Learned estimates of DFT results (not first-principles results)

crystal & symmetry & method & result \\
\hline
TaHfBaCsO$_6$ & Cmcm, No. 63 & ML-r2SCAN and HSE06 & high-frequency relative permittivity 3.94 \\
SrDy$_2$SiAg$_4$S$_8$ & Pca2$_1$, No. 29 & ML-r2SCAN and r2SCAN+rVV10 & high-frequency relative permittivity 6.44 \\
TeSI$_2$O$_{11}$ & Cmm2, No. 35 & ML-HSE06 hybrid DFT & high-frequency relative permittivity 3.88 \\
Cr$_6$Al$_4$TbPO$_{28}$ & C2/c, No. 15 & ML-r2SCAN meta-GGA & electronic dielectric permittivity ε$_{el}$ (r2SCAN meta-GGA) 3.52 \\
Ti$_2$Li$_3$Na$_3$O$_7$ & Cc, No. 9 & ML-HSE06 hybrid DFT & high-frequency relative permittivity 3.02 \\
AgIn4GaSe8 & P-42m & ML-r2SCAN meta-GGA & electronic dielectric permittivity ε$_{el}$ (r2SCAN meta-GGA) 7.25 \\
Mg2TiS4 & Cc & ML-HSE06 hybrid DFT & high-frequency relative permittivity 6.73 \\
NaNb2Ag3F12 & P-31m & ML-r2SCAN and HSE06 & high-frequency relative permittivity 2.41 \\
Pa$_3$CsO$_2$N$_4$ & P4/mmm, No. 123 & ML-r2SCAN+rVV10 and HSE06 & high-frequency relative permittivity 5.99 \\
K2(OH)Br & P3 & ML-HSE06 hybrid DFT & high-frequency relative permittivity 2.30 \\
Sc3GaO6 & P1 & ML-r2SCANh & high-frequency relative permittivity 4.04 \\
InGeS$_3$ & P-31m, No. 162 & ML-r2SCAN meta-GGA & electronic dielectric permittivity ε$_{el}$ (r2SCAN meta-GGA) 6.59 \\
Co$_2$Ge$_3$O$_8$ & Pmn2$_1$, No. 31 & ML-HSE06, on the structure from r2SCAN & high-frequency relative permittivity 3.80 \\
Ca$_2$BaO$_3$ & P6$_3$/mmc, No. 194 & ML-HSE06 hybrid DFT & high-frequency relative permittivity 3.56 \\
NbBe$_2$N$_3$ & Cmc2$_1$, No. 36 & ML-HSE06 hybrid DFT & high-frequency relative permittivity 6.05 \\
LaNa$_2$Te$_2$Se$_6$O$_4$ & R3m, No. 160 & ML-r2SCAN meta-GGA & electronic dielectric permittivity ε$_{el}$ (r2SCAN meta-GGA) 6.96 \\